Estimates, from a fitted model

Columns: ML-estimated enthalpy of formation [eV/atom]; ML-estimated bulk modulus B [GPa]; ML-estimated thermal conductivity [W/(m K)]; ML-estimated volume per atom [Å³]
Lu(FeO2)3, -2.3 176 6.3 11.37
Cs2NaNdBr6, -2.2 16.1 0.480 37.1
Te5Y3, -1.6 48.1 1.46 31.3
Eu2PbO4, -2.8 97 2.63 16.06
Ba4TeO7, -2.6 92 1.38 17.10
Si2Pd, -0.33 139 29.5 15.36
O2Co7, -0.39 169 14.2 10.71
K2TiS3, -1.5 26.8 1.40 26.1